a Fm-3m NaI(100)/P6_3/mmc InGaO3(11-20) junction was studied in ML-r²SCAN+rVV10 with HSE06 band edges, where its valence offset (film less substrate) equals 1.1 eV. a Pm-3m KNiF3(100)/Pnma SrCO3(101) junction was studied in ML-r²SCAN+rVV10 with HSE06 band edges, where its valence offset (film less substrate) equals -0.7 eV. an I4/mmm Sr3Ti2O7(001)/F-43m CdSe(110) junction was studied in ML-r²SCAN+rVV10 with HSE06 band edges, where its valence offset (film less substrate) equals -0.9 eV. a P-3m1 Ho2O2Se(01-11)/Pnma Ca2Si(011) junction, fit 2 was studied in ML-r²SCAN+rVV10 with HSE06 band edges (remark: 4f levels left out), where its valence offset (film less substrate) equals -2.3 eV.